# Estimates from a network trained on simulations for materials that may not exist

ML-r²SCAN with HSE06 band edges gives fluorine on the oxygen site in yttrium bismuth oxide (YBiO3) [Pnma, No. 62] (remark: further charges may be stable) a (+1/0) thermodynamic transition level above the valence band edge of 2.79 eV.